Machine-learning estimates, not calculations

At the estimated r2SCAN+rVV10 level, W(110) on BiOCl(001) (matlockite structure) (remark: this method failed a lab check: a work of adhesion's change between two substrates) shows a separation work of 0.6 J m-2.
At the estimated r2SCAN+rVV10 level, I-42m V3S(110) on P6/mmm TiB2(10-12) shows an ideal work of separation (W_sep) of 4.21 J m-2.
At the estimated r2SCAN+rVV10 level, TaN (10-10) [P-6m2] on top of monoclinic CuAl (11-2) shows an ideal work of separation (W_sep) of 2.08 J m-2.
At the estimated r2SCAN+rVV10 level, tetragonal Mo5Si3 (101) on top of cubic ScPd3 (111) shows an ideal work of separation (W_sep) of 3.73 J m-2.